Calculated results with some random noise added

Within approximate HSE06, a B-on-Si substitution paired with a B-on-C substitution in beta-silicon carbide is found to have a (−/2−) CTL above the VBM of 1.46 eV. Within approximate HSE06, an interstitial H atom paired with a Mo-on-In substitution in bixbyite indium oxide (Ia-3) is found to have a (3+/2+) CTL below the CBM of 0.26 eV. Within approximate HSE06, an interstitial H atom paired with an Al-on-Hf substitution in monoclinic hafnium oxide (P21/c) is found to have a (0/2−) CTL above the VBM of 4.2 eV. Within approximate HSE06, Zn on Ga's site next to Zn on Ga's site in InGaZnO4 (P2/m) (an ordered alloy) is found to have an E_bind (neutral defects, positive means attraction) of 0.13 eV.